Calculated results with some random noise added

zinc-blende GaP, cadmium on the gallium site next to nitrogen replacing a phosphorus atom by approximate HSE06 → binding energy (positive if they attract) (Cd_Ga(-1) + N_P(0) → Cd_Ga–N_P(-1)) 0.3 eV
rutile SnO2, Al at a Sn site paired with Zn replacing a Sn atom by approximate HSE06 → binding energy (Fermi level at the conduction band's bottom) -0.84 eV
diamond cubic Si (Fd-3m), S_Si substitution paired with a silicon atom at an interstitial site by approximate HSE06 (remark: S_Si–Si_i(0) has rearranged away from the named sites) → binding energy (positive if they attract) (Fermi level at the conduction band's bottom) 4.07 eV
rhombohedral LiTaO3, interstitially diffusing Mo, q = +6 by approximate r2SCAN (remark: In r2SCAN the search met a form with two or more host atoms on other elements' sites, 2.7 eV under the path's top; The lowest form's or the saddle's largest moves, in the smaller cell and then in HSE06, add up to over 0.8 Å, so HSE06's value is less sure) → long-range migration barrier (within the (0 0 1) plane) 4.59 eV
4H-CSi, vanadium replacing silicon next to arsenic replacing silicon by approximate HSE06 hybrid DFT → binding energy (positive if they attract) (Fermi level at the valence band's top) -0.24 eV
CaF2, mobile interstitial O in the -2 charge state, fluorite-type by approximate HSE06 (remark: In r2SCAN a form with the displaced host atom further from the guest, or the host further rearranged, lies up to 0.1 eV below the lowest compact form) → migration enthalpy (in all three dimensions) 1.87 eV
cubic Y2O3 (Ia-3), complex of Si substituting for Y and Zr at an Y site by approximate HSE06 → ε(-1/-2) above the valence band maximum 5.69 eV
wurtzite AlN, nearest-neighbour configuration of substitutional Zn on the Al site and Ti at a site normally held by Al by approximate HSE06 → binding energy (positive if they attract) (Fermi level at the valence band's top) -0.09 eV
wurtzite GaN, complex of an extra F atom between lattice sites and a single F interstitial at nearest-neighbour separation by approximate HSE06 (remark: the host may rearrange around F_i–F_i(+2); a lower state of F_i–F_i(+2) may be missing; F_i can rearrange into a lower defect) → binding energy of the pair in charge state +2 3.95 eV
zinc-blende InP, Be_In substitution paired with a Se atom occupying a P site by approximate HSE06 → energy lowering upon pairing, Be_In(-1) + Se_P(+1) → Be_In–Se_P(0) 0.07 eV
o-HfO2 (Pca21), nearest-neighbour pair of one Sr atom in place of a host Hf atom and the O monovacancy by approximate HSE06 → E(0/-1) − E_VBM 4.33 eV
Al2O3, diffusing Pd interstitials with charge 0, corundum by approximate HSE06 → migration barrier (within the (0 0 1) plane) 1.24 eV
beta-Ga2O3 (C2/m), Be at a Ga site next to a Be atom occupying a Ga site by approximate HSE06 (remark: the host may rearrange around Be_Ga–Be_Ga(+1)) → +1/0 level below the conduction band minimum 2.97 eV
quartz-type GeO2, nearest-neighbour pair of substitutional Al on the Ge site and the Si-on-Ge substitution by approximate HSE06 → defect-pair binding energy for Al_Ge(-1) + Si_Ge(0) → Al_Ge–Si_Ge(-1) -0.09 eV
rhombohedral LaAlO3, first-neighbour pair formed by substitutional Si on the Al site and the La monovacancy by approximate HSE06 (remark: the host may rearrange around Si_Al–v_La(+1)) → complex binding energy for total charge +1 0.01 eV
SiGe, ordered as zinc blende (the real alloy is random), empty Si lattice site next to the Sn-on-Ge substitution by approximate HSE06 (remark: Sn_Ge(0) can rearrange into a lower defect) → fixed-charge binding energy for Sn_Ge(0) + v_Si(+1) → Sn_Ge–v_Si(+1) 0.71 eV
CdTe (F-43m), interstitial Zr diffusion, zinc-blende, charge +2, unpaired electrons: 2 by approximate r2SCAN (remark: The search reached its limit of time before it had tried every likely hop, so a lower path is likelier than usual; If the spin changes on the way, to 0 unpaired electrons, the barrier in r2SCAN could be as low as 0.86 eV) → migration energy (in all three dimensions) 1.73 eV
quartz (SiO2) (P3221), S on O's site next to interstitial H by approximate HSE06 → defect-pair binding energy for S_O(0) + H_i(+1) → S_O–H_i(+1) 0.48 eV
ZnS, vacancy-mediated Se_S (V_S partner) carrying total charge 0, zinc-blende by approximate r2SCAN (remark: The r2SCAN search in 64 sites also met a path whose top is at only about 2.9 eV; The lowest form's or the saddle's largest moves, in the smaller cell and then in HSE06, add up to over 0.8 Å, so HSE06's value is less sure) → migration enthalpy (in all three dimensions) 2.81 eV
HfSiO4 (I41/amd), F on O's site next to N on O's site by approximate HSE06 → energy released by the reaction F_O(+1) + N_O(-1) → F_O–N_O(0) 0.45 eV
garnet Y3Al5O12, Li_i in charge state +1 by approximate r2SCAN → migration energy (in all three dimensions) 0.38 eV
wurtzite ZnO, complex of the O vacancy and the Sn_Zn substitutional defect at nearest-neighbour separation by approximate HSE06 (remark: Sn_Zn–v_O(+4) may not be converged) → binding energy (positive if they attract) (Sn_Zn(+2) + v_O(+2) → Sn_Zn–v_O(+4)) -2.06 eV
Ge (Fd-3m), migration of interstitial W, diamond-cubic, charge +1, unpaired electrons: 1 by approximate r2SCAN (remark: The search reached its limit of time before it had tried every likely hop, so a lower path is likelier than usual; If the spin changes on the way, to 3 unpaired electrons, the barrier in r2SCAN in the smaller cell could be as low as 0.66 eV) → long-range migration barrier (in all three dimensions) 1.23 eV
zinc-blende ZnTe, Ca_int(+2) by approximate HSE06 → hopping barrier for long-range diffusion (in all three dimensions) 2.09 eV
monoclinic ZrO2, substitutional Ca on the Zr site as a nearest neighbour of substitutional Ca on the Zr site by approximate HSE06 → binding energy (positive if they attract) (Fermi level at mid-gap) -0.36 eV
BN (F-43m), nearest-neighbor pair of Si replacing a B atom and a C atom occupying a N site by approximate HSE06 → binding energy at E_F = the valence band's top -0.17 eV
zinc-blende GaAs, In_Ga-V_As pair by approximate HSE06 (remark: v_As can rearrange into a lower defect) → complex binding energy with E_F at the conduction band's bottom 0.1 eV
diamond, -1 state of mobile interstitial B, unpaired electrons: 2 by approximate HSE06 → energy barrier for diffusion (excluding formation) (in all three dimensions) 4.16 eV
hexagonal La2O3, nearest-neighbor pair of Zr at a La site and N in place of one O atom by approximate HSE06 → pair binding energy (N_O(-1) + Zr_La(-1) → N_O–Zr_La(-2)) 0.08 eV
fcc Au, Cu_Au + V_Au complex by approximate r2SCAN → migration energy (in all three dimensions) 0.66 eV
AlAs (F-43m), Si(i), q = +2, zinc-blende by approximate r2SCAN (remark: At the highest saddle the closed shell isn't the lowest electronic state) → migration barrier (in all three dimensions) 1.12 eV
bixbyite In2O3, C on O's site next to F on O's site by approximate HSE06 → binding energy (positive if they attract) (Fermi level at the conduction band's bottom) 0.32 eV